Machine-learning estimates, not calculations

crystal  functional  remark  work of separation [J/m²]
monoclinic CuAl(001) deposited on orthorhombic SrNbO<sub>3</sub>(100)  surrogate r2SCAN+rVV10  -  1.97
C15 MgCu<sub>2</sub>(110) deposited on cubic BaMoO<sub>3</sub>(110)  surrogate r2SCAN+rVV10  -  1.43
hexagonal WC(10-10) deposited on trigonal CaCd<sub>2</sub>Sb<sub>2</sub>(0001)  surrogate r2SCAN+rVV10  this method failed a lab check: work of separation  1.31
Pm-3m HoRh(110) on Pnma LaInO3(001)  surrogate r2SCAN+rVV10  this method failed a lab check: work of separation  2.61